Approximate values from a learned model for known or invented materials.

According to ML-r2SCAN+rVV10, Ba2SiSe2S2 in P21/m, no. 11 (for T = 300 K) has a κL (isotopically pure) of 1.26 W/(m·K).